Properties predicted by machine learning:

With ML-r2SCAN+rVV10, we obtain for Sb(0001) on anti-rutile-structured Ti2N(111) (remark: this method failed a lab check) an interface separation energy of 1.31 J m-2.